a-Ga<sub>15</sub>P<sub>19</sub>Te<sub>66</sub> was studied in ML-r2SCAN+rVV10 (remark: a learned potential made the glass), where its Young's modulus equals 23 GPa.

Within ML-r2SCAN+rVV10, a-Si<sub>34</sub>Sn<sub>3</sub>Te<sub>63</sub> (remark: a learned potential made the glass) is found to have a Young's modulus of 19 GPa.